Q: What does ML-r2SCAN with HSE06 band edges give for interstitial hydrogen in Mg2ZnO3 [#164] (under the most favorable growth conditions for the defect) (remark: further charges may be stable)?
A: The defect formation enthalpy with the Fermi energy at midgap is 1.50 eV.

Task: estimate the ML-r2SCAN with HSE06 band edges result for interstitial hydrogen in AgScSnS3 [#63] (under the most favorable growth conditions for the defect) (remark: further charges may be stable).
Answer: defect formation enthalpy with the Fermi energy at midgap 1.48 eV

Task: estimate the ML-r2SCAN with HSE06 band edges result for Pb on Zn's site in ZnCO3 [R-3c] (in the growth that favours it most) (remark: further charges may be stable).
Answer: defect formation enthalpy with the Fermi energy at midgap 1.35 eV

Q: What does an ML model of the study of a defect (r2SCAN, against HSE06's band edges, with one trapped carrier's self-interaction removed) give for Sb on Sn's site in Zn2SnSiN4 [Pmn21] (remark: further charges may be stable)?
A: The defect formation energy at mid-gap under the most favorable growth conditions is 0.50 eV.

Q: What does an ML model of the study of a defect (r2SCAN, against HSE06's band edges) give for Te on Se's site in Al4C2SeS [I-4] (remark: further charges may be stable)?
A: The defect formation energy at mid-gap under the most favorable growth conditions is 0.71 eV.

Task: estimate the ML-r2SCAN+rVV10 with HSE06 band edges result for an antimony-on-sulfur antisite in LiSbS2 [#164] (under the most favorable growth conditions for the defect) (remark: further charges may be stable).
Answer: defect formation enthalpy with the Fermi energy at midgap 1.02 eV

Task: estimate the ML-r2SCAN with HSE06 band edges result for a substitutional nickel impurity at the tin site in calcium orthostannate (Ca2SnO4) [#55] (under the most favorable growth conditions for the defect) (remark: further charges may be stable).
Answer: defect formation enthalpy with the Fermi energy at midgap 1.05 eV

Task: estimate the ML-r2SCAN with HSE06 band edges result for a substitutional nitrogen impurity at the oxygen site in ordered Ge0.75Si0.25O2 [#154] (under the most favorable growth conditions for the defect) (remark: further charges may be stable).
Answer: defect formation enthalpy with the Fermi energy at midgap 3.12 eV

Task: estimate the ML-r2SCAN+rVV10 with HSE06 band edges result for a strontium self-interstitial in Sr4P2O [#139] (under the most favorable growth conditions for the defect) (remark: further charges may be stable).
Answer: defect formation enthalpy with the Fermi energy at midgap 0.51 eV

Q: What does ML-r2SCAN with HSE06 band edges give for a vacant thorium site in Cs2ThS3 [#12] (under the most favorable growth conditions for the defect) (remark: further charges may be stable)?
A: The defect formation enthalpy with the Fermi energy at midgap is 2.66 eV.

Task: estimate the ML model of the study of a defect (r2SCAN, against HSE06's band edges) result for a substitutional manganese impurity at the gallium site in ordered In0.5Ga0.5P [#115] (remark: further charges may be stable).
Answer: defect formation energy at mid-gap under the most favorable growth conditions 0.36 eV

Q: What does ML-r2SCAN with HSE06 band edges give for a substitutional fluorine impurity at the sulfur site in silver tetrathiophosphate (Ag3PS4) [#31] (under the most favorable growth conditions for the defect) (remark: further charges may be stable)?
A: The defect formation enthalpy with the Fermi energy at midgap is 1.12 eV.

Q: What does an ML model of the study of a defect (r2SCAN, against HSE06's band edges) give for interstitial H in YBiO3 [R3c] (remark: further charges may be stable)?
A: The defect formation energy at mid-gap under the most favorable growth conditions is 0.70 eV.

Task: estimate the ML-r2SCAN with HSE06 band edges result for a substitutional titanium impurity at the tantalum site in magnesium tantalate (MgTa2O6) [#60] (under the most favorable growth conditions for the defect) (remark: further charges may be stable).
Answer: defect formation enthalpy with the Fermi energy at midgap 0.10 eV

Q: What does ML-r2SCAN+rVV10 with HSE06 band edges give for a substitutional fluorine impurity at the tellurium site in Al2Te5 [#12] (under the most favorable growth conditions for the defect) (remark: further charges may be stable)?
A: The defect formation enthalpy with the Fermi energy at midgap is 1.33 eV.

Task: estimate the ML-r2SCAN with HSE06 band edges result for interstitial hydrogen in Ba2Ge [#62] (under the most favorable growth conditions for the defect) (remark: further charges may be stable).
Answer: defect formation enthalpy with the Fermi energy at midgap 0.51 eV

Q: What does ML-r2SCAN with HSE06 band edges give for a substitutional aluminum impurity at the tin site in Ga4SnO7 [#31] (under the most favorable growth conditions for the defect) (remark: further charges may be stable)?
A: The defect formation enthalpy with the Fermi energy at midgap is 1.65 eV.

Task: estimate the ML-r2SCAN with HSE06 band edges result for a substitutional nitrogen impurity at the oxygen site in potassium triniobate (KNb3O8) [#63] (under the most favorable growth conditions for the defect) (remark: further charges may be stable).
Answer: defect formation enthalpy with the Fermi energy at midgap 2.62 eV

Q: What does an ML model of the study of a defect (r2SCAN, against HSE06's band edges, with one trapped carrier's self-interaction removed) give for interstitial H in BeSiN2 [Pna21] (remark: further charges may be stable)?
A: The defect formation energy at mid-gap under the most favorable growth conditions is 2.79 eV.

Q: What does an ML model of the study of a defect (r2SCAN+rVV10, against HSE06's band edges) give for interstitial lithium in ordered Mg0.2Hg0.8Te [#119] (remark: further charges may be stable)?
A: The defect formation energy at mid-gap under the most favorable growth conditions is 0.02 eV.

Task: estimate the ML-r2SCAN+rVV10 with HSE06 band edges result for a vacant tin site in tin(II) selenide (SnSe) [#62] (under the most favorable growth conditions for the defect) (remark: further charges may be stable).
Answer: defect formation enthalpy with the Fermi energy at midgap 0.64 eV

Q: What does ML-r2SCAN with HSE06 band edges give for a vacant gallium site in NaYGa4S8 [#70] (under the most favorable growth conditions for the defect) (remark: further charges may be stable)?
A: The defect formation enthalpy with the Fermi energy at midgap is 2.10 eV.

Task: estimate the ML-r2SCAN with HSE06 band edges result for a substitutional chromium impurity at the scandium site in scandium(III) oxide (Sc2O3) [#167] (under the most favorable growth conditions for the defect) (remark: further charges may be stable).
Answer: defect formation enthalpy with the Fermi energy at midgap 0.18 eV

Q: What does ML-r2SCAN with HSE06 band edges give for C on N's site in LiBeN [P21/c] (in the growth that favours it most) (remark: further charges may be stable)?
A: The defect formation enthalpy with the Fermi energy at midgap is 1.85 eV.